Surrogate-model predictions for real and hypothetical materials (not calculations):

At the ML-DFT-r2SCAN level, Al2Ni6Ge3Pt3 (P4) shows an intraband plasma frequency of 2.70 eV.

At the ML-r2SCAN+rVV10 level, Ac3In11 (Immm) shows an estimated E_gap of 0.00 eV.